Machine-learning estimates, not calculations

estimated HSE06 run on 2H-AlN, Te on N's site next to a vacancy of Al (remark: shallow levels aren't counted) finished: ε(+2/+1) − E_V = 1.42 eV